Predictions of a model fitted to DFT for known or invented materials (not simulated directly).

[ML-HSE06 with spin–orbit coupling] Al0.3125Ga0.6875P/Si on a (110) Ge substrate (remark: this method failed a lab check): barrier height for holes going from Al0.3125Ga0.6875P to Si = -0.40 eV
[ML-HSE06 with spin–orbit coupling] Al0.5625Ga0.4375As0.9375Sb0.0625/Al0.6875Ga0.3125As on a (001) GaAs substrate (remark: this method failed a lab check): barrier height for holes going from Al0.5625Ga0.4375As0.9375Sb0.0625 to Al0.6875Ga0.3125As = 0.22 eV
[ML-HSE06 with spin–orbit coupling] Al0.125Ga0.875As/Al0.875In0.125As0.75P0.25 on a (001) InP substrate (remark: this method failed a lab check): barrier height for holes going from Al0.125Ga0.875As to Al0.875In0.125As0.75P0.25 = 0.51 eV
[ML-HSE06 with spin–orbit coupling] Ge/In0.3125Al0.6875As on GaAs0.5P0.5(110) (remark: this method failed a lab check): barrier height for holes going from Ge to In0.3125Al0.6875As = 0.83 eV
[ML-HSE06 with spin–orbit coupling] GaAs0.125Sb0.875/Al0.9375Ga0.0625As on a (001) GaAs substrate (remark: this method failed a lab check): barrier height for holes going from GaAs0.125Sb0.875 to Al0.9375Ga0.0625As = 1.61 eV
[ML-HSE06 with spin–orbit coupling] In0.375Ga0.625As0.5625P0.4375/In0.0625Al0.9375As0.0625P0.9375 on In0.25Al0.75As(001) (remark: this method failed a lab check): barrier height for holes going from In0.375Ga0.625As0.5625P0.4375 to In0.0625Al0.9375As0.0625P0.9375 = 0.54 eV
[ML-HSE06 with spin–orbit coupling] GaP0.75Sb0.25/In0.625Al0.375P on a (110) Al0.6875Ga0.3125As substrate (remark: this method failed a lab check): barrier height for holes going from GaP0.75Sb0.25 to In0.625Al0.375P = 0.66 eV
[ML-HSE06 with spin–orbit coupling] Si0.875Sn0.125/Si0.9375Ge0.0625 on Si0.75Ge0.25(110) (remark: this method failed a lab check): barrier height for holes going from Si0.875Sn0.125 to Si0.9375Ge0.0625 = 0.37 eV